Q: What does ML-r2SCAN+rVV10 with HSE06 band edges give for a vanadium antisite on the Ag site in VAg3S4 (P-43m) (remark: further charges may be stable)?
A: The E(-/0) - E_VBM is 1.55 eV.